## Pnma IrGe(011)/Pm3̄m KMgF₃(100) Schottky contact, fit 2
ML-r2SCAN+rVV10 with HSE06 band edges results
remark: this method failed a lab check
Schottky barrier Φp: 5.54 eV

## P6/mmm YSi2(11-20) on P-3m1 La2O2Se(0001)
ML-r2SCAN+rVV10 with HSE06 band edges results
remark: this method failed a lab check
Schottky barrier Φp: 2.25 eV

## Im3̄m Ta(110)/Pa3̄ MgTe₂(110) Schottky contact
ML-r2SCAN+rVV10 with HSE06 band edges results
remark: this method failed a lab check
Schottky barrier Φp: 1.00 eV

## Pnma IrSi(011)/4H SiC(0001)B Schottky contact, fit 2
ML-r2SCAN+rVV10 with HSE06 band edges results
remark: this method failed a lab check
Schottky barrier Φp: 1.54 eV

## Pm3̄n Nb₃Pt(100)/C2/c CaAl₄O₇(110) Schottky contact
ML-r2SCAN+rVV10 with HSE06 band edges results
remark: this method failed a lab check
Schottky barrier Φp: 4.31 eV

## P6₃/mmc CuS(0001)/Pbam PbZrO₃(001) Schottky contact
ML-r2SCAN+rVV10 with HSE06 band edges results
remark: this method failed a lab check
Schottky barrier Φp: 2.53 eV

## P4/mbm Mo₃B₂(201)/Fm3̄m PbF₂(110) Schottky contact
ML-r2SCAN+rVV10 with HSE06 band edges results
remark: this method failed a lab check
Schottky barrier Φp: 3.57 eV

## Immm Nb3B4(001) on Fm-3m LiCl(100)
ML-r2SCAN+rVV10 with HSE06 band edges results
remark: this method failed a lab check
Schottky barrier Φp: 5.47 eV

## P4₁2₁2 Ti₅Si₄(001)/P2₁/m HfSe₃(001) Schottky contact
ML-r2SCAN+rVV10 with HSE06 band edges results
remark: this method failed a lab check
Schottky barrier Φp: 0.79 eV

## Fd3̄m YNi₂(111)/R3̄c InF₃(0001) Schottky contact
ML-r2SCAN+rVV10 with HSE06 band edges results
remark: this method failed a lab check
Schottky barrier Φp: 6.23 eV

## P63/mcm Ti5Si3(10-10) on R-3c ScF3(10-11)
ML-r2SCAN+rVV10 with HSE06 band edges results
remark: this method failed a lab check
Schottky barrier Φp: 7.46 eV

## P4₂/mnm CrO₂(100)/P4̄m2 AlGaAs₂(112) [zincblende (110)] Schottky contact
ML-r2SCAN+rVV10 with HSE06 band edges results
remark: this method failed a lab check
Schottky barrier Φp: 0.27 eV